Note: every value here is a machine-learned estimate of the named method's result; none was calculated or measured. Some random noise has been added.

The ML-predicted r2SCAN number for the segregation energy (minimum dopant energy over interface sites minus its energy within the semiconductor) of a single Ag interstitial at an interface site in the Hf4CuSi4/Si(001) stack (remark: an idealized interface) is about -2.49 eV.
As for the P-on-Ge substitution placed at the amorphous Zr0.8Sc0.2O1.9-on-Ge(001) interface (remark: an idealized interface; a learned potential made the glass), the segregation energy per dopant atom with ML-predicted r2SCAN comes out at about -1.29 eV.
Our ML-predicted r2SCAN+rVV10 estimate of the work of separation (relaxed, with the impurity staying on whichever surface gives the lower energy) for the Ta(110)/bixbyite-type In2O3(110) interface with H at 4.1 atoms per nm² (remark: this method failed a lab check: a work of adhesion's change between two substrates) is 2.8 J/m².
As for N-ended TaN(10-12) (tungsten carbide structure) covered first with 5.8e14 atoms/cm² of F and then with NiAl(110) (remark: this method has passed no lab check, and failed one on pairs that react), the relaxed separation energy per unit area with ML-predicted r2SCAN+rVV10 comes out at 0.75 J/m2.
Using ML-predicted r2SCAN, we find that the segregation energy (final minus initial energy as the dopant leaves the semiconductor interior for the best interface site) for the Sn/Si(110) interface with Sc at an interstitial site (remark: an idealized interface) is -1.79 eV.
The ML-predicted r2SCAN number for the segregation energy of an interface between Cu and Si(110) containing the F interstitial (remark: an idealized interface) is -0.9 eV.
Entry for Nb occupying one Ge site with a single Ru interstitial as its nearest neighbour in germanium (remark: all defects neutral): ML-predicted HSE06 binding energy = 2.0 eV.
Next is In(101)/HfO2(101) (tetragonal zirconia structure) with 6.2 H atoms per square nanometre between film and substrate (remark: not checked against measurements), where ML-predicted r2SCAN puts the relaxed separation work at 0.0 J/m2.
For a single Li interstitial at the plane of contact between ErSb and SiGe(110) (remark: an idealized interface), we find the ML-predicted r2SCAN dopant segregation energy to be -1.3 eV.
The segregation energy per dopant atom obtained with ML-predicted r2SCAN for the Ta_i defect at the interface of Si(001) with an overlayer of amorphous ScTaO4 (remark: an idealized interface; a learned potential made the glass) is -1.2 eV.
Result for an interstitial Cu atom directly beside Ag substituting for Mg in rock-salt MgO, ML-predicted HSE06 level, neutral-state binding energy: about 5.77 eV.
The value we adopt for the ML-predicted HSE06 defect-pair binding energy of N substituting for Si paired with substitutional Al on the Si site at nearest-neighbour distance in SiGe (remark: all defects neutral) is 1.2 eV.
